Sb/AlN (000-1) interface by ML-DFT-r2SCAN => interfacial energy 1.94 J/m^2
Ti2Pd/Cd2SeTe (001) interface by ML-DFT-r2SCAN => interfacial energy 0.10 J/m^2
RhSn2 on InAlP2(001) by ML-DFT-r2SCAN => interfacial energy 0.87 J/m^2
Mo3Ga on AlN(0001) by ML-DFT-r2SCAN => interfacial energy 2.66 J/m^2
ScGa2 on Ga2AsSb(110) by ML-DFT-r2SCAN => interfacial energy 0.57 J/m^2
Pt3Zn/InP (100) interface by ML-DFT-r2SCAN => interfacial energy 0.02 J/m^2
YGe on ZnO(000-1) by ML-DFT-r2SCAN => interfacial energy -4.88 J/m^2
Mo3Si/6H-SiC (000-1) interface by ML-DFT-r2SCAN => interfacial energy 2.23 J/m^2
Hf5Si3/H-terminated diamond (111) interface by ML-DFT-r2SCAN => interfacial energy 0.94 J/m^2
YCu5/BP (110) interface by ML-DFT-r2SCAN => interfacial energy 1.06 J/m^2
MgY/BeTe (110) interface by ML-DFT-r2SCAN => interfacial energy -1.20 J/m^2
YIn3 on AlN(10-10) by ML-DFT-r2SCAN => interfacial energy 1.53 J/m^2
NiSi on ZnSe(110) by ML-DFT-r2SCAN => interfacial energy 1.57 J/m^2
LuB2/Si (110) interface by ML-DFT-r2SCAN => interfacial energy 1.18 J/m^2
Ti3Pd5/CdS (0001) interface by ML-DFT-r2SCAN => interfacial energy -0.08 J/m^2
Fe3Si on AlGaN2(0001) by ML-DFT-r2SCAN => interfacial energy 2.45 J/m^2
RhBi/4H-SiC (0001) interface by ML-DFT-r2SCAN => interfacial energy 0.87 J/m^2
TiSi/CdSe (000-1) interface by ML-DFT-r2SCAN => interfacial energy 0.23 J/m^2
Pd2As/Ga2AsSb (001) interface by ML-DFT-r2SCAN => interfacial energy 0.32 J/m^2
Ti2AlC/SiGe (100) interface by ML-DFT-r2SCAN => interfacial energy 0.02 J/m^2
VB/Si (110) interface by ML-DFT-r2SCAN => interfacial energy 1.72 J/m^2
Re on InAlAs2(110) by ML-DFT-r2SCAN => interfacial energy 1.47 J/m^2
Mn3GaC/Si (100) interface by ML-DFT-r2SCAN => interfacial energy 2.23 J/m^2
Ir2Si/c-BN (001) interface by ML-DFT-r2SCAN => interfacial energy 3.83 J/m^2
ZrAs/Ga2AsSb (110) interface by ML-DFT-r2SCAN => interfacial energy 0.88 J/m^2
Nb3Rh on GaN(000-1) by ML-DFT-r2SCAN => interfacial energy 0.77 J/m^2
Pd5In3/BeTe (110) interface by ML-DFT-r2SCAN => interfacial energy 0.86 J/m^2
Ti3Pd5 on Ga2AsP(110) by ML-DFT-r2SCAN => interfacial energy 0.34 J/m^2
LaC2/AlGaN2 (000-1) interface by ML-DFT-r2SCAN => interfacial energy 0.69 J/m^2
TaV2/InP (100) interface by ML-DFT-r2SCAN => interfacial energy -0.38 J/m^2
W5Si3 on 3C-SiC(001) by ML-DFT-r2SCAN => interfacial energy 2.18 J/m^2
V3Pd/Ga2AsP (001) interface by ML-DFT-r2SCAN => interfacial energy 0.37 J/m^2